Calculated results with some random noise added

Crystal; Space group; Case; Method; Remark; Result
ZnSe; -; vacancy-assisted Si on Zn sites (with V_Zn) in the 0 charge state, zinc-blende; approximate r2SCAN; -; diffusion barrier (in all three dimensions) 2.34 eV
YOF; R-3m; interstitial indium diffusion, rhombohedral, charge +1; approximate r2SCAN; -; activation energy for migration (within the (0 0 1) plane) 1.58 eV
La2O3; -; Ge_i in charge state +4, hexagonal; approximate r2SCAN; The lowest form's or the saddle's largest moves, in the smaller cell and then in HSE06, add up to over 0.8 Å, so HSE06's value is less sure; migration enthalpy (within the (0 0 1) plane) 1.99 eV
zinc-blende GaAs; -; vanadium diffusing interstitially, q=+2, unpaired electrons: 3; approximate DFT-HSE06; -; migration barrier for 3D diffusion 1.31 eV
C; Fd-3m; substitutional Ga on the C sublattice diffusing with a C vacancy carrying total charge -2, diamond-cubic, unpaired electrons: 1; approximate HSE06; r2SCAN's barrier changed by -0.39 eV from the smaller supercell to the larger, so it may not be converged in the cell's size; migration enthalpy (in all three dimensions) 8.45 eV
SiC; P63mc; Bi on the Si site paired with a Si vacancy, q = -2, 4H, unpaired electrons: 1; approximate r2SCAN; -; kinetic barrier to long-range diffusion (within the (0 0 1) plane) 3.06 eV
Al2O3; -; Cl in interstitial configuration in the -1 charge state, θ-phase; approximate r2SCAN; -; hopping barrier for long-range diffusion (along [0 1 0]) 0.94 eV
CoSi2; Fm-3m; B migration by the interstitial mechanism, fluorite-type; approximate r2SCAN; "The final single points moved r2SCAN's barrier by -0.30 eV, so it depends on the k-points, or on which electronic state a run finds; In r2SCAN a form with the displaced host atom further from the guest, or the host further rearranged, lies up to 0.7 eV below the lowest compact form"; rate-limiting migration barrier (in all three dimensions) 1.69 eV
Sc2O3; Ia-3; He atom at an interstitial site [0], bixbyite; approximate r2SCAN; -; migration barrier (in all three dimensions) 1.05 eV
rutile GeO2; -; -3 state of vacancy-mediated Nb_Ge (V_Ge partner); approximate r2SCAN; -; migration energy (along [0 0 1]) 4.86 eV
ZrO2; -; substitutional Ga on the Zr sublattice diffusing with a Zr vacancy, q = -5, monoclinic; approximate r2SCAN; The guest and the vacancy have formal charges of one sign, so they may repel, and be kept together only by the definition; migration barrier (along [0 1 0]) 2.1 eV
GaN; P63mc; interstitial Mg diffusion, wurtzite, charge +2; approximate HSE06; -; energy barrier for diffusion (excluding formation) (in all three dimensions) 2.03 eV
Ga2O3; -; C(i) [+4], β-phase; approximate r2SCAN; -; kinetic barrier to long-range diffusion (along [0 1 0]) 1.44 eV
GaP; F-43m; interstitial La diffusion, zinc-blende, charge +3; approximate r2SCAN; -; energy barrier for diffusion (excluding formation) (in all three dimensions) 1.05 eV
TiC; Fm-3m; interstitial H atom, rock-salt; approximate r2SCAN; -; kinetic barrier to long-range diffusion (in all three dimensions) 0.67 eV
bcc Mo; -; W on the Mo site paired with a Mo vacancy; approximate r2SCAN; -; rate-limiting migration barrier (in all three dimensions) 1.7 eV
SrTiO3; I4/mcm; migration of interstitial phosphorus, tetragonal, charge +5; approximate r2SCAN; -; energy barrier for diffusion (excluding formation) (in all three dimensions) 2.75 eV